Approximate values: calculated results with some random noise added.

The E_bind for Cl_O• + Cl_O• ⇌ (Cl_O–Cl_O)•• (positive if bound) obtained with approximate r2SCAN for a complex of a Cl atom occupying an O lattice site and a Cl atom occupying an O lattice site in Cu₂O (Pn-3m) is about 0.9 eV.
As for As for Si in plane 1 (site 1, with 4 Si as neighbours) at a contact of amorphous Pt0.50Si0.50 on Si, sample 1, the electron barrier height shift with approximate HSE06 with spin–orbit coupling comes out at -0.3 eV.
Modelling vacancy-mediated Sc diffusion on the Ga sublattice in GaAs (F-43m, zinc-blende, q=-3) with approximate r2SCAN, one finds that the highest transition-state energy among solute hops is about 0.8 eV.
For vacancy-mediated N diffusion on the O sublattice in HfO₂ (P2₁/c, monoclinic, q=+1), the upper bound for the barrier height of long-range 3-D migration at the approximate r2SCAN level of theory is 2.4 eV.
Density functional theory with approximate r2SCAN+rVV10 with HSE06 band edges puts the valence band offset ΔE_v (positive if lower in GeS) for the P2₁2₁2₁ BaSiO₃(001)/Pnma GeS(100) heterojunction at -2.20 eV.
When the second configuration of the Σ9(114) grain boundary in tungsten with chlorine substituted at the large-volume site is treated with approximate HSE06 (Ansatz, on a learned potential's structure, mesh ang: 24), the E_seg per defect is -3.0 eV.
Here the segregation energy relative to the bulk for P for Ge in the film (site 6, with 5 Ti, 1 Ge and 1 Si as neighbours) at a contact of amorphous Ti0.50(Si,Ge)0.50 on Si0.5Ge0.5, wide sample 4 is given by approximate r2SCAN (VASP, relaxed, k points: 3) as about -1.1 eV.
Here the E(impurity in Ge) − E(impurity in Si) for the Ge/Si(110) heterojunction with C on an interfacial Ge or Si site (at a coverage of 1.59 × 10¹⁴ atoms cm⁻²) is given by approximate r2SCAN as about 0.18 eV.
Using approximate r2SCAN, we find that the free energy change per solute atom on segregation from the bulk to grain boundaries for vanadium-doped W at 850 K is 0.04 eV.
Applied to In on Hf's site next to Sc on Hf's site in monoclinic HfO2 (P21/c), approximate r2SCAN gives the lowest energy found relative to the nearest-neighbour configuration for defects 4.54 Å apart in charge state -2 as 0.07 eV.
Entry for the junction between Sn₀.₁₂₅Si₀.₈₇₅ and Ge₀.₈₁₂₅Si₀.₁₈₇₅, pseudomorphic on Ge(001): approximate HSE06 with spin–orbit coupling conduction band offset ΔE_c (positive if lower in Si₀.₈₇₅Sn₀.₁₂₅) = about 0.37 eV.
The approximate r2SCAN (VASP, on a learned potential's structure, coarse mesh) value of the E_seg per defect for the W Σ3(111) grain boundary with S substituted at the tight site is -2.98 eV.
In the case of a complex of a Sn atom occupying an In lattice site and a N atom occupying a P lattice site in cubic InP (F-43m), the E_bind for N_P× + Sn_In• ⇌ (N_P–Sn_In)• (positive if bound) from approximate r2SCAN is about 0.03 eV.
